Estimates for ideal, clean interfaces

With ML-r2SCAN+rVV10, we obtain for delafossite PtCoO2(0001) covered by cubic LaPb3(110) a work of separation of 3.63 J m⁻².
Calculations on cubic ZrMo2(110) covered by cubic YMg(110) with ML-r2SCAN+rVV10 yield a work of separation of 3.27 J m⁻².
With ML-r2SCAN+rVV10, we obtain for rhombohedral sodium bismuthate (0001) covered by α-Ta(100) (remark: this method failed a lab check: work of separation) a work of separation of 6.72 J m⁻².
With ML-r2SCAN+rVV10, we obtain for anti-CdI2-structured tantalum hemicarbide (01−12) with a nickel(001) overlayer (remark: this method has passed no lab check, and failed one on pairs that react) a work of separation of 4.39 J m⁻².
Calculations on monoclinic hafnium oxide (111) covered by rhombohedral LaCuO2(01-12) with ML-r2SCAN+rVV10 yield a work of separation of 1.47 J m⁻².
Calculations on tetragonal copper indium sulfide (101) covered by hexagonal titanium diboride (0001) with ML-r2SCAN+rVV10 (remark: this method failed a lab check: work of separation) yield a work of separation of 3.73 J m⁻².
With ML-r2SCAN+rVV10, we obtain for R-3m HgIn(10-14) on Pnna SnWO4(010) (remark: this method failed a lab check: work of separation) a work of separation of 0.54 J m⁻².
With ML-r2SCAN+rVV10, we obtain for 4H silicon carbide (11-20) covered by monoclinic niobium triselenide (001) (remark: this method failed a lab check: work of separation) a work of separation of 0.89 J m⁻².
Calculations on Fm-3m ThSe(100) on Im-3m W(110) with ML-r2SCAN+rVV10 yield a work of separation of 2.57 J m⁻².
With ML-r2SCAN+rVV10, we obtain for γ-LiAlO2-structured lithium aluminate (100) with a lead(111) overlayer (remark: this method failed a lab check: a work of adhesion's change between two substrates) a work of separation of 0.35 J m⁻².
With ML-r2SCAN+rVV10, we obtain for tetragonal Ba3TiS5(001) covered by cubic TbHg(100) (remark: this method failed a lab check: work of separation) a work of separation of 1.37 J m⁻².
Calculations on tetragonal NbRu(110) covered by cubic erbium antimonide (100) with ML-r2SCAN+rVV10 yield a work of separation of 2.6 J m⁻².
Calculations on orthorhombic antiperovskite Ca3AsN(100) covered by cubic zinc selenide (110) with ML-r2SCAN+rVV10 yield a work of separation of 0.97 J m⁻².
Calculations on tetragonal cadmium tin arsenide (100) covered by cubic yttrium nitride (100) with ML-r2SCAN+rVV10 yield a work of separation of 0.43 J m⁻².
With ML-r2SCAN+rVV10, we obtain for Fd-3m YPt2(111) on P-3m1 SrZn2As2(0001) (remark: this method failed a lab check: work of separation) a work of separation of 1.95 J m⁻².
With ML-r2SCAN+rVV10, we obtain for body-centered cubic lithium(110) covered by trigonal Ti6O(0001) a work of separation of 2.04 J m⁻².
Calculations on trigonal silicon nitride (10-10) covered by cubic Cu3Au(100) with ML-r2SCAN+rVV10 (remark: this method failed a lab check: work of separation) yield a work of separation of 2.14 J m⁻².
With ML-r2SCAN+rVV10, we obtain for CrB-structured vanadium monoboride (111) with a lanthanum(001) overlayer (remark: this method has passed no lab check, and failed one on pairs that react) a work of separation of 2.89 J m⁻².
Calculations on cubic lead telluride (111) covered by hexagonal zinc sulfide (0001)A [4H polytype] with ML-r2SCAN+rVV10 yield a work of separation of 0.37 J m⁻².
Calculations on Fm-3m Al(111) on P63/mmc Pt2Si3(0001) with ML-r2SCAN+rVV10 yield a work of separation of 2.6 J m⁻².
With ML-r2SCAN+rVV10, we obtain for orthorhombic Nb3B4(001) covered by orthorhombic Pt2Ge3(001) a work of separation of 3.62 J m⁻².
With ML-r2SCAN+rVV10, we obtain for C49 hafnium digermanide (021) covered by tetragonal TaMoN(001) a work of separation of 1.4 J m⁻².
With ML-r2SCAN+rVV10, we obtain for P63/mmc Ru(10-10) on Pnma TlAgTe(100) (remark: this method failed a lab check: work of separation) a work of separation of 1.89 J m⁻².
Calculations on body-centered cubic potassium(100) covered by marcasite-type nickel diantimonide (010) with ML-r2SCAN+rVV10 yield a work of separation of 1.21 J m⁻².
Calculations on cubic germanium telluride (110) covered by spinel magnesium scandium sulfide (110) with ML-r2SCAN+rVV10 yield a work of separation of 0.53 J m⁻².
With ML-r2SCAN+rVV10, we obtain for orthorhombic zirconium monosilicide (010) covered by fluorite-type PtIn2(111) a work of separation of 1.59 J m⁻².
With ML-r2SCAN+rVV10, we obtain for Cmcm SrSn(111) on Fm-3m CaS(100) (remark: this method failed a lab check: work of separation) a work of separation of 0.58 J m⁻².
With ML-r2SCAN+rVV10, we obtain for zircon-structured hafnium silicate (101) with a scandium(0001) overlayer (remark: this method failed a lab check: a work of adhesion's change between two substrates) a work of separation of 2.04 J m⁻².
With ML-r2SCAN+rVV10, we obtain for hexagonal lithium phosphide (10-10) covered by orthorhombic barium zinc oxysulfide (001) a work of separation of 0.37 J m⁻².
Calculations on cubic zirconia(111) covered by cubic LaMg2(111) with ML-r2SCAN+rVV10 (remark: this method failed a lab check: work of separation) yield a work of separation of 1.34 J m⁻².
Calculations on cubic magnesium stannide (111) covered by orthorhombic distrontium silicide (010) with ML-r2SCAN+rVV10 yield a work of separation of 1.17 J m⁻².
With ML-r2SCAN+rVV10, we obtain for R-3m Sr3P2O8(0001) on C2/c Ta2O5(100) a work of separation of 0.91 J m⁻².